## monoclinic ordered Cs$_{0.5}$K$_{0.5}$TlCdBr$_{4}$ (space group No. 14)
ML-r2SCAN+rVV10 results
binding energy per atom relative to free atoms (SOC included): 2.58 eV/atom

## monoclinic Cs2 F3 Rb1 (space group No. 12)
ML-r2SCAN meta-GGA results
binding energy per atom relative to free atoms (SOC included): 3.67 eV/atom

## monoclinic Hf3 Mo2 Pt4 (space group No. 12)
ML-r2SCAN meta-GGA results
binding energy per atom relative to free atoms (SOC included): 6.39 eV/atom

## Pd12Bi3As (space group P4/mmm)
ML-r2SCAN meta-GGA results
binding energy per atom relative to free atoms (SOC included): 3.80 eV/atom